Surrogate-model predictions

Compound, Theory, Remark, Work per unit area to separate the interface into two free surfaces [J/m^2]
Pd13Te3(100)/CdTe(100) interface, ML-r2SCAN+rVV10, this method failed a lab check: work of separation, 1.65